Machine-learning estimates, not calculations

- tetragonal Ta2B(001) covered by cubic LaS(100): ML-estimated r2SCAN+rVV10 work of separation 2.06 J/m²